The following values are all machine-learning estimates of the named functional's results, rather than calculations or measurements. Some random noise has been added.

We consider the Ca5Ge3/Ge(001) interface with Mo at an interstitial site (remark: an idealized interface), for which the ML-r2SCAN energy of segregation (dopant at the optimal interface site minus dopant in the semiconductor) is -1.3 eV.
In the ML-r2SCAN description of the Nb/SiGe(110) heterointerface hosting one vanadium atom in an interstitial position (remark: an idealized interface), the segregation energy (dopant energy at the best interface site minus that inside the semiconductor) is -2.55 eV.
ML-r2SCAN predicts the bulk-to-interface segregation energy for an interstitial Ti atom in the interfacial region of Er3Si5 (AlB2 type with ordered vacancies)/Ge(001) (remark: an idealized interface) to be -2.4 eV.
Turning to an interface between IrGe (MnP type) and Si(111) containing an extra F atom between lattice sites (remark: an idealized interface), the ML-r2SCAN segregation energy (final minus initial energy as the dopant leaves the semiconductor interior for the best interface site) amounts to -1.2 eV.
System: ZrAg on Si(001) with the Au_i defect at the interface (remark: an idealized interface); functional: ML-r2SCAN; interface segregation energy (referenced to the dopant inside the semiconductor, negative if the best interface site attracts it): -3.3 eV.
For the Te_Si substitutional defect at the interface of Si(110) with an overlayer of Na (remark: an idealized interface), we find the ML-r2SCAN energy of segregation (dopant at the optimal interface site minus dopant in the semiconductor) to be about -3.0 eV.
We report the ML-r2SCAN segregation energy (dopant energy at the best interface site minus that inside the semiconductor) for the Al-on-Si substitution at the buried interface of amorphous Y0.8Ta0.2O1.7-covered SiGe3(001) (remark: an idealized interface; a learned potential made the glass) as about -0.2 eV.
The solute segregation energy (energy with the dopant at its preferred interface site less that with it in the semiconductor) obtained with ML-r2SCAN for an interstitial Ti atom where amorphous Ta0.8B0.2O2.3 meets Si3Ge(001) (remark: an idealized interface; a learned potential made the glass) is -1.24 eV.
Modelling Te on the Si sublattice where IrGe meets Si(111) (remark: an idealized interface) with ML-r2SCAN, one finds that the interfacial dopant segregation energy is -1.4 eV.
Our ML-r2SCAN estimate of the solute segregation energy (energy with the dopant at its preferred interface site less that with it in the semiconductor) for the In_Si substitutional defect at the PtGe (MnP type)/Si(111) interface (remark: an idealized interface) is -1.3 eV.
In ML-r2SCAN, the minimum segregation energy (interface minus semiconductor interior, at the most favourable site) associated with the ScRh/Si(001) heterointerface hosting the Sn-on-Si substitution (remark: an idealized interface) is about -0.3 eV.
ML-r2SCAN | a single Fe interstitial at the Rh2Sb (relaxed from COD 7222905)/Si(001) interface (remark: an idealized interface) | interfacial segregation energy (energy at the preferred interface site, taking the semiconductor interior as zero) | -1.76 eV
In ML-r2SCAN, the bulk-to-interface segregation energy associated with interstitial Cl at the interface of NiGe on Si(111) (remark: an idealized interface) is about -2.4 eV.
Here the segregation energy (dopant energy at the best interface site minus that inside the semiconductor) for a single Mg atom replacing Si at the interface of Si(111) with an overlayer of NiGe (remark: an idealized interface) is given by ML-r2SCAN as -2.04 eV.
Within ML-r2SCAN, the segregation energy (minimum dopant energy over interface sites minus its energy within the semiconductor) for Li at an interstitial site at the junction of TiSb (relaxed from COD 1531830) and SiGe(001) (remark: an idealized interface) comes to -0.4 eV.
